Task: estimate the ML-r2SCAN result for V<sub>Fe</sub> (q = 0) in YFe<sub>2</sub>Ge<sub>2</sub> in I4/mmm (Fe-rich chemical potentials).
Answer: formation energy 1.09 eV

Q: What does ML-r2SCAN give for a neutral Al vacancy in Ba2AlTaO6 in R-3m (Al-rich)?
A: The formation energy is 11.83 eV.

Q: What does ML-r2SCAN give for V<sub>Ru</sub> (q = 0) in Ti<sub>4</sub>Ru<sub>5</sub>Al in P4/mmm (Ru-rich chemical potentials)?
A: The formation energy is 2.51 eV.

Q: What does ML-r2SCAN give for V<sub>Zr</sub> (q = 0) in La<sub>2</sub>Hf<sub>3</sub>Th<sub>4</sub>Zr<sub>6</sub>In in I4/mmm (Zr-rich chemical potentials)?
A: The formation energy is 1.59 eV.

Task: estimate the ML-r2SCAN result for V<sub>Se</sub> (q = 0) in Sc<sub>2</sub>GeSe<sub>5</sub> in P-1 (Se-rich chemical potentials).
Answer: formation energy 1.45 eV

Task: estimate the ML-r2SCAN result for V<sub>Ir</sub> (q = 0) in Ca<sub>2</sub>Al<sub>3</sub>Ag<sub>6</sub>Ir<sub>7</sub> in P4mm (Ir-rich chemical potentials).
Answer: formation energy 0.83 eV

Q: What does ML-r2SCAN give for V<sub>Fe</sub> (q = 0) in RbFe<sub>3</sub>Te<sub>3</sub> in P2<sub>1</sub>/m (Fe-rich chemical potentials)?
A: The formation energy is 0.38 eV.

Q: What does ML-r2SCAN give for V<sub>Sr</sub> (q = 0) in Sr<sub>3</sub>In<sub>2</sub>O<sub>6</sub> in I4/mmm (Sr-rich chemical potentials)?
A: The formation energy is 7.56 eV.

Task: estimate the ML-r2SCAN+rVV10 result for Vac<sub>V</sub> (q = 0) in Pt<sub>3</sub>V<sub>2</sub>Se<sub>8</sub> in Pbam (V-rich chemical potentials).
Answer: formation energy 4.75 eV

Task: estimate the ML-r2SCAN+rVV10 result for a neutral Cu vacancy in NaCuTe2 in P21/c (Cu-rich).
Answer: formation energy 0.32 eV

Task: estimate the ML-r2SCAN result for V<sub>Rh</sub> (q = 0) in Nd<sub>5</sub>Be<sub>4</sub>B<sub>6</sub>Rh<sub>10</sub>C<sub>5</sub> in P-1 (Rh-rich chemical potentials).
Answer: formation energy 2.03 eV

Task: estimate the ML-r2SCAN result for V<sub>As</sub> (q = 0) in NaCl-type germanium arsenide (As-rich chemical potentials).
Answer: formation energy 0.93 eV